These calculated values have been blurred a little, so none is exact

GeO2 (space group P3121), mobile interstitial B in the +1 charge state, α-quartz / approximate r2SCAN / rate-limiting migration barrier (in all three dimensions): 3.25 eV
Si (space group Fd-3m), S hopping via vacancies, diamond-cubic, on Si's site, paired with a vacancy of Si, charge +1, unpaired electrons: 1 / approximate HSE06 (remark: The lowest form's or the saddle's largest moves, in the smaller cell and then in HSE06, add up to over 0.8 Å, so HSE06's value is less sure) / migration barrier (in all three dimensions): 1.99 eV